Predictions of a model fitted to DFT for materials that may not exist (not calculations).

With ML-r²SCAN, we obtain for Sr$_3$Ta$_4$In$_6$Si$_6$Pd$_{27}$ [Cmmm, no. 65] a binding energy per atom relative to free atoms (SOC included) of 4.73 eV per atom. Calculations on AgSbGe [P-1] with ML-r2SCAN+rVV10 yield a binding energy per atom relative to free atoms (SOC included) of 3.11 eV per atom. With ML-r2SCAN+rVV10, we obtain for Ca$_4$SbNSe$_2$ [Cmcm, no. 63] a binding energy per atom relative to free atoms (SOC included) of 4.30 eV per atom. With ML-r²SCAN, we obtain for Pd8S2F [C2/m] a binding energy per atom relative to free atoms (SOC included) of 3.96 eV per atom. Calculations on TiNi12RuW2 [Cm] with ML-r²SCAN yield a binding energy per atom relative to free atoms (SOC included) of 5.16 eV per atom. Calculations on TaAl2IrPd12 [Cmm2] with ML-r²SCAN yield a binding energy per atom relative to free atoms (SOC included) of 4.85 eV per atom. With ML-r2SCAN+rVV10, we obtain for BaGa2Bi4 [P3m1] a binding energy per atom relative to free atoms (SOC included) of 2.59 eV per atom. Calculations on Rh3PtCr2 [Pm] with ML-r²SCAN yield a binding energy per atom relative to free atoms (SOC included) of 4.85 eV per atom.